ML estimates for real and hypothetical materials (not calculations)

two-layer TaOsSe₄ slab by ML-r²SCAN+rVV10 (remark: this method failed a lab check) -> work of adhesion 0.36 J m-2
bilayer CsHg5Cl11 by ML-r²SCAN+rVV10 (remark: this method failed a lab check) -> work of adhesion 0.38 J m-2